MnNaSe (No. 166) | ML-r2SCAN | vibrational free energy at 50 K: 25.4 meV/atom
Y7MnSnGe2O11 (No. 20) | ML-r2SCAN | vibrational free energy at 50 K: 52.0 meV/atom
AlIrSe3 (No. 12) | ML-r2SCAN | vibrational free energy at 50 K: 35.9 meV/atom
LiErSi (No. 189) | ML-r2SCAN | vibrational free energy at 50 K: 43.6 meV/atom